Estimates, from a fitted model

For each compound: ML-estimated average atomic volume [Å^3]; ML-estimated room-temperature thermal conductivity [W/(m K)]; ML-estimated bulk modulus [GPa]; ML-estimated Debye temperature Θ_D [K]
YGa0.8Co3Ge1.2 14.82 14.8 140 430
KMn4As3 21.5 4.11 36 240
H10SrC4I3NO 15.41 1.13 12 180
HoSI (Pmmn) 33.1 2.04 23 160
Mn2PHO5 11.15 2.60 90 450
Sr2V2CuO8 14.25 2.29 79 380
Sr2LaRuO6 14.34 1.92 130 380
FeH12C2Se2O12F6 10.67 1.25 21 300
MnNd2PdO5 12.97 2.28 140 360
K3Al3Br8 33.0 0.67 11 130
C2H2OP3 14.96 4.24 11 250
HfCuAs2 17.19 9.7 120 280
V2SrO4F2 12.64 2.01 70 400
KCdSb 31.9 1.64 25 180
Cd2C 16.28 16.7 90 290
Ho2Ta2O9 12.27 2.70 170 410
VCdAg0.25K0.75O4 14.92 1.43 74 330
CaCuSeF 16.76 1.69 73 300
Ba2Ca2BiSbO 30.5 0.90 43 210
DyO2Au2 16.04 2.39 110 200
La5HoFe7Co10 16.52 9.2 90 240
ZnGeBr6 31.7 0.99 13 140
Ba2Hf0.9Zr0.1O4 16.89 2.03 120 370
NaCoMgWO6 10.48 2.92 140 490
Li2MnAs1.3P0.7 16.99 2.63 46 320
BaYGe4P7 21.9 2.12 59 350
Sc2Ni12In7 14.90 17.5 130 310
Rb3GaI6 44.8 0.410 11 100
K2ZnTe2O8 14.95 1.93 65 330
Ge2Li4Ti 16.62 2.09 44 380
Li2SiS3 19.31 4.29 40 380
Ca2PH7O8 9.38 1.19 52 460